| Compound | Symmetry | Method | Remark | Result |
|---|---|---|---|---|
| La16As2O16Te3Se2 | C2/m | ML-r2SCAN+rVV10 | - | shear modulus μ 36.2 GPa |
| In₀.₅Al₀.₀₆₂₅Ga₀.₄₃₇₅As/In₀.₂₅Al₀.₇₅As heterojunction, pseudomorphic on GaAs(110) | - | ML-HSE06 with spin–orbit coupling | this method failed a lab check | band offset CBM(second layer) − CBM(first layer) 0.34 eV |